cubic Rh4Sc3NiTe4 [P-43m] by ML-r2SCAN+rVV10 → bulk modulus 132 GPa
Y2AgAl [P4/mmm] by ML-DFT-r2SCAN → bulk modulus 69 GPa
trigonal Ir3ScAs2 [P-3m1] by ML-DFT-r2SCAN → bulk modulus 195 GPa
monoclinic Ca4SiI4 [C2/m] by ML-r2SCAN+rVV10 → bulk modulus 21 GPa